Approximate values from a learned model for materials that may not exist (not calculations):

When amorphous Al39Si31Bi23B7 oxynitride with 31% N is calculated with ML-r2SCAN+rVV10 (remark: a learned potential made the glass), the ΔEf is -2.1 eV atom⁻¹.